Estimates, from a fitted model

Columns: ML-estimated formation enthalpy per atom [eV/atom]; ML-estimated bulk modulus [GPa]; ML-estimated atomic volume [Å^3]; ML-estimated Debye temperature θ_D [K]
AsP2 | -0.04, 29.9, 20.3, 274
Co0.5Ni0.5I2 | -0.34, 17.2, 30.2, 132
HoFeN3 | -0.76, 166, 11.56, 443
Lu4PdSeO10 | -2.79, 147, 12.65, 364
ZrRh2 | -0.68, 205, 16.00, 330
CeHfCo | -0.30, 76, 20.8, 192
Rb2CuBr4 | -1.41, 14.6, 33.8, 125
HBrO4 | -0.04, 13.2, 13.32, 222
Ca2C5N8 | -0.37, 58, 12.44, 455
Yb2Fe17 | -0.03, 123, 13.41, 358
Fe(AsS2)2 | -0.31, 31.1, 20.5, 255
YPd | -0.86, 92, 21.6, 244
NaTbF4 | -3.99, 78, 12.92, 375
Nb4Sb3 | -0.35, 98, 20.8, 278
Ho1.99Eu0.01O2S | -3.69, 127, 16.20, 391
PrFe6Ge6 | -0.29, 144, 14.36, 432